Machine-learning estimates, not calculations

1. In (110) (I4/mmm)/LaOF (001) (P4/nmm) interface: ML-r²SCAN+rVV10 (remark: this method failed a lab check: work of separation) work of separation per unit area 0.46 J/m2
2. CoSi₂ (111) (Fm3̄m)/PtCoO₂ (0001) (R3̄m) interface: ML-r²SCAN+rVV10 work of separation per unit area 5.58 J/m2
3. Cu₃TaS₄ (100) (P4̄3m)/SrTiN₂ (001) (P4/nmm) interface: ML-r²SCAN+rVV10 work of separation per unit area 1.28 J/m2
4. NdHg (110) (Pm3̄m)/NaScO₂ (101̄1) (R3̄m) interface: ML-r²SCAN+rVV10 (remark: this method failed a lab check: work of separation) work of separation per unit area 1.24 J/m2
5. AlGaAs₂ (100) (P4̄m2) [zincblende (110)]/BaSnO₃ (110) (Pm3̄m) interface: ML-r²SCAN+rVV10 work of separation per unit area 1.95 J/m2
6. Na (110) (Im3̄m)/Ta₂B (001) (I4/mcm) interface: ML-r²SCAN+rVV10 work of separation per unit area 1.42 J/m2
7. PtSn (101̄0) (P6₃/mmc)/SrHg (110) (Pm3̄m) interface: ML-r²SCAN+rVV10 work of separation per unit area 2.02 J/m2
8. PtSi (101) (Pnma)/Pt₃Si (101̄) (C2/m) interface: ML-r²SCAN+rVV10 work of separation per unit area 3.03 J/m2
9. Zr₃AlN (001) (Cmcm)/CsF (100) (Fm3̄m) interface: ML-r²SCAN+rVV10 (remark: this method failed a lab check: work of separation) work of separation per unit area 0.72 J/m2
10. TiAl (101) (P4/mmm)/CuBr (100) (F4̄3m) interface: ML-r²SCAN+rVV10 (remark: this method failed a lab check: work of separation) work of separation per unit area 1.81 J/m2
11. HoS (100) (Fm3̄m)/Sr₂Si (100) (Pnma) interface: ML-r²SCAN+rVV10 (remark: this method failed a lab check: work of separation) work of separation per unit area 0.74 J/m2
12. P4/mmm TaRu(110) on P63/mmc V2AlC(0001): ML-r²SCAN+rVV10 work of separation per unit area 5.28 J/m2
13. NiSi (111) (Pnma)/AgGaTe₂ (110) (I4̄2d) interface: ML-r²SCAN+rVV10 (remark: this method failed a lab check: work of separation) work of separation per unit area 1.54 J/m2
14. Pnma PbBr2(001) on F-43m GaN(110): ML-r²SCAN+rVV10 work of separation per unit area 0.52 J/m2
15. Cu₃Al (021) (Pmmn)/NiAl (110) (Pm3̄m) interface: ML-r²SCAN+rVV10 work of separation per unit area 3.01 J/m2
16. MgAu (111) (Pm3̄m)/Na₂Se (111) (Fm3̄m) interface: ML-r²SCAN+rVV10 (remark: this method failed a lab check: work of separation) work of separation per unit area 0.94 J/m2
17. La (0001) (P6₃/mmc)/Pd₃Sn (111) (Pm3̄m) interface: ML-r²SCAN+rVV10 work of separation per unit area 2.93 J/m2
18. I4/mmm Th2N2Te(102) on Pm-3m KZnF3(100): ML-r²SCAN+rVV10 work of separation per unit area 1.46 J/m2
19. Pm-3m YMg(100) on Pnma Ca2Ge(001): ML-r²SCAN+rVV10 (remark: this method failed a lab check: work of separation) work of separation per unit area 1.31 J/m2
20. Fm-3m Ni(111) on I41/amd HfSiO4(101): ML-r²SCAN+rVV10 (remark: this method failed a lab check: work of separation) work of separation per unit area 1.35 J/m2
21. Nb₅B₆ (010) (Cmmm)/ScAlN₂ (010) (Pmc2₁) [wurtzite (10-10)] interface: ML-r²SCAN+rVV10 (remark: this method failed a lab check: work of separation) work of separation per unit area 2.59 J/m2
22. LaMg (100) (Pm3̄m)/ZnGa₂O₄ (100) (Fd3̄m) interface: ML-r²SCAN+rVV10 (remark: this method failed a lab check: work of separation) work of separation per unit area 4.09 J/m2
23. GeSe (100) (Pnma)/InBr (010) (Cmcm) interface: ML-r²SCAN+rVV10 work of separation per unit area 0.4 J/m2
24. NbPd₃ (101) (I4/mmm)/BaAgP (0001) (P6₃/mmc) interface: ML-r²SCAN+rVV10 (remark: this method failed a lab check: work of separation) work of separation per unit area 1.22 J/m2
25. VB₂ (101̄2) (P6/mmm)/InGaO₃ (112̄0) (P6₃/mmc) interface: ML-r²SCAN+rVV10 (remark: this method failed a lab check: work of separation) work of separation per unit area 2.58 J/m2
26. Mo (110) in contact with Li-terminated LiAlO₂ (101) (γ-LiAlO2 structure): ML-r²SCAN+rVV10 (remark: this method failed a lab check: a work of adhesion's change between two substrates) interface separation energy 0.9 J/m2
27. Nb₃Se₄ (101̄0) (P6₃/m)/NbFeSb (110) (F4̄3m) interface: ML-r²SCAN+rVV10 (remark: this method failed a lab check: work of separation) work of separation per unit area 1.55 J/m2
28. PtSe₂ (0001) (P3̄m1)/LaPt₂ (111) (Fd3̄m) interface: ML-r²SCAN+rVV10 work of separation per unit area 1.7 J/m2
29. Si (111) (Fd3̄m)/InI (001) (Cmcm) interface: ML-r²SCAN+rVV10 work of separation per unit area 1.12 J/m2
30. RbN₃ (112) (I4/mcm)/GeTe (100) (Fm3̄m) interface: ML-r²SCAN+rVV10 work of separation per unit area 0.26 J/m2
31. Pm-3m RbCaF3(110) on R-3m RbDyO2(10-14): ML-r²SCAN+rVV10 work of separation per unit area 0.72 J/m2
32. Pd₃Te₂ (010) (Cmcm)/Ni₃Ge (100) (Pm3̄m) interface: ML-r²SCAN+rVV10 work of separation per unit area 3.2 J/m2